According to ML-DFT (r2SCAN), the Pd2SiY (201) surface in Pnma has an E_vac − EF of 3.92 eV.